Estimates, from a fitted model

# ML-estimated characteristic Debye temperature [K]; ML-estimated volume per atom [Å³]; ML-estimated hardness [GPa]
Lu2NiGe8 is 308 18.4 5.0
AlGa2Li is 321 17.2 3.24
orthorhombic La3Ni1.89Sn6.65Pb0.35 (space group Cmmm, no. 65) is 244 25 3.22
ZrP1.1S0.9 is 442 17.5 6.0
CuN6NiSr3 is 362 15.1 5.9
La2NiO5Sr is 361 14.4 6.3
BaBi2 is 142 37 1.24
B1.45Co0.55 is 840 7.5 18.7
Ge2LuRu is 266 17.6 4.87
ZrSn is 294 22 5.1
Bi4Pr3Pt3 is 176 25 3.35
Gd2O7RhSb is 432 12.4 11.0
K0.25Cs0.75 is 46.0 104 0.190
O0.03Ge0.97 is 327 22 6.1
trigonal La5O15Sn4 (space group P-3c1, no. 165) is 451 13.7 8.8
cubic Bi12CeIr4 (space group Im-3, no. 204) is 157 27 2.45
tetragonal Mo3Pr2Si5 (space group P4/mnc, no. 128) is 408 17.5 8.4
SiF is 329 16.7 4.36
CdSe4Sn2 is 175 26 1.44
NiS2Sr is 333 20 2.60
CuInOS is 272 15.6 2.76
Pt4YbZn is 240 16.6 6.0
CoLa is 177 23 2.03
Rh0.95Cr0.05Sn2 is 275 19.5 4.80